Estimates, from a fitted model

Columns: ML-estimated elastic constant C12 [gigapascals]; ML-estimated Debye temperature Θ_D [kelvins]; ML-estimated total thermal conductivity [W/(m K)]
Hf2Dy2S7 52 288 1.0
PbMg0.7Nb0.3O3 79 358 1.7
CdBrF (#129) 36.6 200 1.6
Rb2PbCl3F3 10.8 144 0.71
Rb0.98K0.02Br 4.97 135 2.2
V0.39Nb0.61 (#229) 123 289 23
Ag0.9Au0.1 93 221 290
InHgNi2 111 231 42
Mo5SiC2 201 503 18
K2SF6 14.0 234 1.1
Ti3Sb7 (#229) 46.2 301 3.7
BaCsF3 23.2 220 1.5
Ni2O 140 391 24
W3Sb5.7Te1.3 70 245 3.8
Ti0.9V0.1 87 330 11
Co3Ge 141 391 25